Within ML-HSE06 hybrid DFT, Cu3TaTe2S2 [Cmm2, orthorhombic] is found to have an estimated band gap Eg of 1.93 eV. C16H20Na3N14O12 [P-1, triclinic] was studied in ML-HSE06 hybrid DFT, where its estimated band gap Eg equals 2.17 eV.